# Properties predicted by machine learning for possibly hypothetical materials (not calculations)

We ran ML-DD-RSH-CAM on a substitutional lithium impurity at the mercury site (LiHg) in Cd3HgTe4 (P-43m) (remark: further charges may be stable) and found that its transition level ε(0/-) measured from the VBM is 0.03 eV. When C7H6N2S (P2_1/m) is calculated with ML-r²SCAN+rVV10, the effective hole mass is 5.5 m_e. When Pb14Tc7NpIO33 (P4_2/mbc) is calculated with ML-HSE06, the optical dielectric constant is 5.95. We ran ML-HSE06 on Sm on Ca's site in CaZnS2 (Cm) (remark: further charges may be stable; 4f levels left out) and found that its transition level ε(+/0) measured from the VBM is 3.23 eV. We ran ML-r²SCAN+rVV10 on 1L-ZrSe2 in contact with Au(110) and found that its unrelaxed work of separation W_sep is 0.82 J m⁻². We ran ML-r2SCAN on ScNi on c-BN(001) and found that its interface energy per unit area is 2.33 J m⁻². We ran ML-HSE06 + spin-orbit coupling on the In0.125Ga0.875As0.3125Sb0.6875–GaAs0.3125Sb0.6875 heterointerface on InAs(110) (remark: this method failed a lab check) and found that its valence-band offset (In0.125Ga0.875As0.3125Sb0.6875 minus GaAs0.3125Sb0.6875) is -0.02 eV. When AsO2 (C2/m) is calculated with ML-r²SCAN, quasi-harmonic to first order, the average linear CTE at 300 K (r2SCAN) is 11.2 ppm/K.